Machine-learning estimates, not calculations

## P63/mmc AuSn(10-10) with a Fm-3m VN(100) overlayer
surrogate r2SCAN+rVV10 results
interface separation energy: 0.89 J m⁻²

## Fm-3m Ag(111) with a Fm-3m ScB12(110) overlayer
surrogate r2SCAN+rVV10 results
interface separation energy: 2.33 J m⁻²

## Fm-3m Pt(110) with an I4/mcm Mo5Si3(110) overlayer
surrogate r2SCAN+rVV10 results
interface separation energy: 5.1 J m⁻²

## Fm-3m InTe(100) on P42/m PdS(110)
surrogate r2SCAN+rVV10 results
remark: this method failed a lab check: work of separation
interface separation energy: 0.76 J m⁻²

## P-43m Cu3VSe4(100) with a Fm-3m RbF(100) overlayer
surrogate r2SCAN+rVV10 results
interface separation energy: 0.6 J m⁻²

## P2/c ScTaO4(110) with a Pnma Sr3SiO(100) overlayer
surrogate r2SCAN+rVV10 results
interface separation energy: 1.42 J m⁻²

## P-3m1 Ta2C(10-10) with a P6/mmm HfB2(11-20) overlayer
surrogate r2SCAN+rVV10 results
interface separation energy: 5.13 J m⁻²

## R-3m AgScO2(01-12) with a P42/mnm CoGa3(100) overlayer
surrogate r2SCAN+rVV10 results
remark: this method failed a lab check: work of separation
interface separation energy: 1.25 J m⁻²

## P2/c ScNbO4(110) with a Pm-3n Nb3Ge(100) overlayer
surrogate r2SCAN+rVV10 results
remark: this method failed a lab check: work of separation
interface separation energy: 2.38 J m⁻²

## Fm-3m TaN(100) with a Pm-3m YbHg(110) overlayer
surrogate r2SCAN+rVV10 results
interface separation energy: 1.83 J m⁻²

## Fm-3m InTe(111) on P-31c Ti6O(0001)
surrogate r2SCAN+rVV10 results
interface separation energy: 2.51 J m⁻²

## Pnma SrCaSn(100) with a P63/mmc AlTi4N3(0001) overlayer
surrogate r2SCAN+rVV10 results
remark: this method failed a lab check: work of separation
interface separation energy: 1.53 J m⁻²